ML-r2SCAN gives the (001) facet of Sc2Zn5Zr (I4/mmm) a work function of 3.79 eV. ML-r2SCAN gives the (001) facet of Cu4RhSi (P4/mmm) a work function of 4.64 eV. ML-PBEsol gives the (111) facet of InLi2Mg (Fm-3m) a work function of 3.26 eV. ML-PBEsol gives the (331) facet of MgTa (Fd-3m) a work function of 3.81 eV.